Surrogate-model predictions

- TiO2, interstitial Pt atom [0], rutile: ML-estimated HSE06 hopping barrier for long-range diffusion 1.11 eV
- LiTaO3 [R3c], diffusing As interstitials [-1], rhombohedral: estimated r2SCAN diffusion barrier 0.76 eV
- ZnSe [F-43m], cobalt migration by the interstitial mechanism, zinc-blende, charge +2: ML-r2SCAN migration barrier 0.43 eV
- ZnTe, C_i(0), zinc-blende: ML-estimated r2SCAN energy barrier for diffusion (excluding formation) 0.6 eV
- cuprite Cu2O, Sb atom at an interstitial site with charge +5: ML-r2SCAN activation energy for migration 1.51 eV
- ZrO2 [P42/nmc], mobile interstitial La in charge state +3, tetragonal: estimated r2SCAN migration barrier 2.4 eV
- Si [Fd-3m], Si-site Zn with an adjacent Si vacancy in the 0 charge state, diamond-cubic: ML-predicted HSE06 energy barrier for diffusion (excluding formation) 1.51 eV
- wurtzite ZnO, +2 state of Si_int: ML-estimated r2SCAN migration energy 1 eV